These calculated values have been blurred a little, so none is exact

approximate DFT-r2SCAN run on zinc-blende ZnS, Be_i migration, q = +2 finished: 3D migration barrier = 1.06 eV
approximate DFT-r2SCAN run on zinc-blende ZnSe, Zn-vacancy-assisted migration of Zn-site Al, q = -1 finished: 3D migration barrier = 1.25 eV
approximate DFT-HSE06 run on zinc-blende aluminium arsenide, Al-vacancy-assisted migration of Al-site Zr, q = -2 finished: 3D migration barrier = 2.2 eV
approximate DFT-r2SCAN run on bixbyite scandium sesquioxide, Ti_i migration, q = +2, unpaired electrons: 2 finished: 3D migration barrier = 2.25 eV
approximate DFT-r2SCAN run on C (space group Fd-3m), Pt migration by the interstitial mechanism, diamond-cubic, charge 0 finished: 3D migration barrier = 4.91 eV